Estimated by a model fitted to DFT

P4/mbm Hf3Ge2 (100)/Fm-3m HfC (100) junction by ML-r2SCAN+rVV10 => work of separation 2.72 J/m²
Pnma NdBO3 (011)/P63/mmc Zr2N2S (0001) junction by ML-r2SCAN+rVV10 => work of separation 1.03 J/m²
I41/amd TiO2 (112)/P-3m1 CaI2 (0001) junction by ML-r2SCAN+rVV10 => work of separation 0.21 J/m²
P3121 Te (10-10)/P-43m Cu3VS4 (110) junction by ML-r2SCAN+rVV10 => work of separation 0.65 J/m²
Im-3m Mo(110) on P42/mnm ZnF2(110) by ML-r2SCAN+rVV10 (remark: this method failed a lab check: work of separation) => work of separation 1.2 J/m²
I4/mcm Fe2B (101)/Pnma Sr2Sn (001) junction by ML-r2SCAN+rVV10 (remark: this method failed a lab check: work of separation) => work of separation 1.62 J/m²
Fd-3m ScNi2(110) on I4/mcm Hf2Si(211) by ML-r2SCAN+rVV10 => work of separation 4.03 J/m²
P-421c Pd4S (110)/Fd-3m TiW (100) [bcc (100)] junction by ML-r2SCAN+rVV10 => work of separation 4.91 J/m²
Pnma YAlO3(001) on R-3c LaAlO3(10-14) by ML-r2SCAN+rVV10 => work of separation 3.79 J/m²
I4/mcm CuAl2 (110)/Pm-3m ZrIr3 (111) junction by ML-r2SCAN+rVV10 => work of separation 4.62 J/m²
Fm-3m Au (111)/Pm-3m YB6 (111) junction by ML-r2SCAN+rVV10 => work of separation 1.94 J/m²
Pm-3m HoHg (110)/Pm-3m FeNi3 (110) junction by ML-r2SCAN+rVV10 => work of separation 3.55 J/m²